Predictions of a model fitted to DFT for possibly hypothetical materials

ML-HSE06, on the structure from r2SCAN run on hexagonal NaTaWN₄ in P6₃/mmc finished: high-frequency dielectric constant (HSE06) = 6.9
ML-r2SCAN meta-GGA run on orthorhombic La₃Sc₅Al₄Sb₄Pd₂ in Immm finished: shear elastic modulus = 45 GPa
ML-r2SCAN with HSE06 band edges run on tetragonal Ga₃AlP₄ in I4̄2m, S atom occupying a P lattice site (S_P), in the growth limit that most favours this defect (remark: further charges may be stable) finished: midgap formation energy = 0.5 eV
ML-r2SCAN with HSE06 band edges run on tetragonal lutetium niobate in I4₁/a, Ti atom occupying a Nb lattice site (Ti_Nb), in the growth limit that most favours this defect (remark: further charges may be stable) finished: midgap formation energy = -0.5 eV
ML-r2SCAN with hybrid band edges run on amorphous Ta0.9Ba0.1O2.35 on monolayer MoS2 (remark: a learned potential made the glass; this method failed a lab check) finished: conduction band offset (Ta₀.₉Ba₀.₁O₂.₃₅ relative to MoS₂) = 1.4 eV
ML-r2SCAN meta-GGA run on hexagonal Ta₁₀Ga₃Fe₁₅Cu₂(101̄2) slab in P6̄m2 finished: surface energy γ = 2.7 J/m2
ML-r2SCAN and r2SCAN+rVV10 run on rhombohedral Ba₃LaSbS₆ in R3̄c finished: high-frequency dielectric constant = 6.3
an ML model of the study of adsorption in HSE06+D4 (starting from r2SCAN+rVV10's structures) run on trigonal Li₂YBiTe(101̄2) slab in P3̄m1 finished: E_ads of CO (HSE06+D4) = -0.6 eV
ML-r2SCAN+U run on tetragonal Yb₂NpO₆ in P4₂/mnm finished: estimated Eg = 1.0 eV
ML-r2SCAN+rVV10 run on orthorhombic Ag₃VSe₄ in Pmn2₁ finished: estimated Eg = 0.5 eV
ML-HSE06 hybrid DFT run on amorphous Ir₈As₁₃Te₇₉ (remark: a learned potential made the glass) finished: estimated energy gap excluding band tails = 1.2 eV
ML-r2SCAN+rVV10 with HSE06 band edges run on triclinic AcAsSe₃S in P1̄, Zr atom occupying an Ac lattice site (Zr_Ac), in the growth limit that most favours this defect (remark: further charges may be stable) finished: midgap formation energy = 1.4 eV